Estimates, from a fitted model

Columns: ML-estimated band gap [electron-volts]; ML-estimated relative permittivity; ML-estimated thermal conductivity k [W m⁻¹ K⁻¹]; ML-estimated formation energy [eV per atom]; ML-estimated atomic volume Ω [Å³ per atom]
Pr$_{2}$Mg$_{4}$In$_{4}$Te$_{11}$Se$_{2}$: 1.42, 14, 0.65, -0.94, 31.8
In2SiPbSe6: 1.79, 21, 0.53, -0.58, 26.8
Cd0.83Ga0.17P0.05Se0.95: 1.74, 10, 2.00, -0.68, 26.9
ZnBr0.2I1.8: 4.21, 6.1, 1.00, -0.79, 36.7
AsKS$_{4}$Zn: 2.69, 8, 1.48, -0.73, 25.5
Cs$_{4}$SrSi$_{3}$Se$_{9}$: 2.77, 8, 0.470, -1.25, 33.6
CrGeO$_{4}$: 1.75, 18, 7.7, -2.03, 9.53
AgCu$_{2}$AsSe$_{4}$: 0.68, 15, 0.96, -0.15, 22.5
La₆H₁.₅OsI₈.₅: 0.92, 10, 0.71, -1.43, 35.7
gallium indium selenide (Ga$_{1.1}$In$_{0.9}$Se$_{3}$): 2.16, 11, 1.06, -0.74, 26.3
barium thulium beryllium arsenide (Ba$_{2}$TmBeAs$_{3}$): 0.76, 21, 1.10, -1.17, 26.6
B$_{14}$LiMn: 1.49, 14, 22.7, -0.22, 7.59
CrCu(SiS3)2: 1.45, 10, 1.71, -0.78, 18.77
osmium lead antimonide (Os$_{0.98}$Pb$_{0.02}$Sb$_{2}$) [Pnnm, orthorhombic]: 0.25, 31, 7.9, -0.07, 21.3
GaAs$_{2}$NO$_{5}$: 4.11, 7.4, 2.99, -1.37, 14.25
SrAl$_{0.4}$Ga$_{1.6}$GeS$_{6}$: 3.28, 11, 0.88, -1.18, 22.7
sodium titanium tantalum oxide (NaTiTaO$_{5}$): 3.44, 35, 2.42, -3.00, 12.98
Mn(SmO$_{2}$)$_{2}$: 3.15, 17, 2.74, -3.30, 13.87
HoOI: 4.53, 11, 3.09, -3.01, 23.5
beryllium cadmium telluride (Be$_{0.08}$Cd$_{0.92}$Te): 1.69, 10, 2.15, -0.49, 32.3
strontium calcium zinc antimonide (Sr$_{0.9}$Ca$_{0.1}$Zn$_{2}$Sb$_{2}$): 0.20, 22, 1.77, -0.56, 26.9
silver tungsten selenide (Ag$_{2}$WSe$_{4}$): 1.64, 7.8, 1.15, -0.25, 26.5
Ba2InSbO6: 3.08, 18, 5.9, -2.51, 14.06
indium aluminum antimonide (In$_{0.75}$Al$_{0.25}$Sb): 0.63, 15, 5.3, -0.18, 32.6